Cu2GeTeO2 (P2_1/c, monoclinic) by ML-r2SCAN+rVV10 and r2SCAN → polaron mass for electrons 0.52 m_e
PtLi2TeO6 (P-31c, trigonal) by ML-r2SCAN shifted to the HSE06 gap → refractive index n in the crystallographic c direction at λ = 589 nm 2.02